Rough figures, taken from calculations and perturbed at random

Compound & System & Method & Result \\
\hline
Si & In-vacancy complex (VSi–InSi) & approximate HSE & pair binding energy (In_Si′ + V_Si• → (In_Si–V_Si)×, energy released on pairing) 2.56 eV \\
GaN & Sc substitutional on Ga paired with a Ca substitutional on Ga (ScGa–CaGa) & approximate HSE & pair binding energy (Ca_Ga× + Sc_Ga× → (Ca_Ga–Sc_Ga)×, energy released on pairing) 0.42 eV \\